Properties predicted by machine learning (not calculations)

When Ti3FeRh4 (R-3m) is calculated with ML-r2SCAN meta-GGA, the minimum unscreened plasma energy over polarizations is 2.91 eV.
When Sr3MoAs3Pt10 (Cm) is calculated with ML-r2SCAN meta-GGA, the minimum unscreened plasma energy over polarizations is 1.84 eV.
When Mn$_3$Fe$_5$ (Cmmm, orthorhombic) is calculated with ML-r2SCAN meta-GGA, the minimum unscreened plasma energy over polarizations is 2.99 eV.
When La$_5$RhZn$_2$ (Pbam, orthorhombic) is calculated with ML-r2SCAN meta-GGA, the minimum unscreened plasma energy over polarizations is 1.94 eV.
When Ba2Au3 (I4/mmm) is calculated with ML-r2SCAN meta-GGA, the minimum unscreened plasma energy over polarizations is 2.97 eV.
When La$_4$Co$_9$Ni$_2$Au (R-3m, rhombohedral) is calculated with ML-r2SCAN meta-GGA, the minimum unscreened plasma energy over polarizations is 1.87 eV.
When Mo$_2$FeNi$_3$ (P6$_3$/mmc, hexagonal) is calculated with ML-r2SCAN meta-GGA, the minimum unscreened plasma energy over polarizations is 2.89 eV.
We ran ML-r2SCAN meta-GGA on Sc$_{10}$Ni$_5$Au$_5$C$_3$N$_2$ (Pca2$_1$, orthorhombic) and found that its minimum unscreened plasma energy over polarizations is 1.36 eV.
We ran ML-r²SCAN+rVV10 on CuNb$_2$Te$_4$ (I4$_1$md, tetragonal) and found that its minimum unscreened plasma energy over polarizations is 1.49 eV.
When Cr3C2 (Pnma) is calculated with ML-r2SCAN meta-GGA, the minimum unscreened plasma energy over polarizations is 1.62 eV.
We ran ML-r2SCAN meta-GGA on Y$_3$Pd$_2$Sc$_2$Se$_3$ (I4/mmm, tetragonal) and found that its minimum unscreened plasma energy over polarizations is 1.34 eV.
We ran ML-r2SCAN meta-GGA on ScLa$_2$Sr$_4$ (Immm, orthorhombic) and found that its minimum unscreened plasma energy over polarizations is 1.43 eV.